These calculated values have been blurred a little, so none is exact.

With the approximate r2SCAN functional, the (0/1+) thermodynamic transition level above the valence band edge for a pair made of a substitutional Sn impurity and a substitutional Au impurity in Si works out to about 0.2 eV.
In approximate r2SCAN, the (1-/0) thermodynamic transition level above the valence band edge associated with a pair made of a Mg dopant on a Si site and a C dopant on a N site in beta-Si₃N₄ (remark: C_N–Mg_Si can rearrange into a lower defect) is 1.3 eV.
Going by approximate PBE0, the (0/1+) thermodynamic transition level above the valence band edge for a pair made of a Ga monovacancy and a Ti dopant on a Ga site in β-Ga₂O₃ (C2/m) should be about 1.02 eV.
Method: approximate r2SCAN; property: (0/1+) thermodynamic transition level above the valence band edge; structure: a pair made of a Ga dopant on an In site and an Al dopant on an In site in cubic In₂O₃; value: 0.28 eV.
With exchange and correlation described by approximate PBE0, the (2+/3+) thermodynamic transition level above the valence band edge for a pair made of a N dopant on an O site and a F dopant on an O site in rhombohedral perovskite LaAlO₃ (remark: the host may rearrange around F_O–N_O(+3); the host may rearrange around F_O–N_O(+2)) is about 1.5 eV.
The value we adopt for the approximate r2SCAN (3+/5+) thermodynamic transition level above the valence band edge of a pair made of a Ta dopant on a Hf site and a N dopant on an O site in monoclinic HfO₂ (P2₁/c) (remark: the host may rearrange around N_O–Ta_Hf(+5)) is about 0.45 eV.
Turning to B on Si's site next to a vacancy of N in Si2N2O (Cmc21) (remark: B_Si–v_N(+2) can rearrange into a lower defect; B_Si–v_N can rearrange into a lower defect), the approximate PBE0 (0/2+) thermodynamic transition level above the valence band edge amounts to about 1.08 eV.
